Surrogate-model predictions

With ML-predicted HSE06, we obtain for Mn interstitial [+1] in SiC (space group P63mc) (4H) a hopping barrier for long-range diffusion of 3.35 eV.
With ML-estimated r2SCAN, we obtain for the Ga_In-V_In pair in charge state -3 in In2O3 (space group Ia-3) (bixbyite) a migration barrier of 2.09 eV.
With surrogate r2SCAN, we obtain for the 0 state of diffusing Fe interstitials in monoclinic HfO2 an energy barrier for diffusion (excluding formation) of 2.28 eV.
Calculations on O in interstitial configuration in charge state -2 in germanium with ML-HSE06 yield a migration barrier of 1.39 eV.
With ML-r2SCAN, we obtain for the +2 state of C_i in ZrO2 (space group P21/c) (monoclinic) a migration barrier of 1.36 eV.
With ML-r2SCAN, we obtain for Lu interstitial with charge +3 in β-Si3N4 a migration barrier of 0.44 eV.
Calculations on Mn on the Al site paired with a Al vacancy, q = -4 in Al2O3 (space group R-3c) (corundum) with ML-estimated r2SCAN yield an energy barrier for diffusion (excluding formation) of 2.46 eV.
With ML-r2SCAN, we obtain for N_i in charge state 0 in ZnS (zinc-blende) a migration energy of 1.51 eV.
Calculations on Fe migration by the interstitial mechanism in ZnTe (space group F-43m) (zinc-blende, charge +2) with ML-estimated r2SCAN yield a migration barrier of 0.58 eV.
Calculations on Nb migration by the interstitial mechanism in C (space group Fd-3m) (diamond-cubic, charge +3) with ML-HSE06 yield a migration energy of 2.94 eV.
Calculations on Fe_Zn with a neighbouring V_Zn carrying total charge -3 in ZnSe (zinc-blende) with ML-predicted HSE06 yield an energy barrier for diffusion (excluding formation) of 1.31 eV.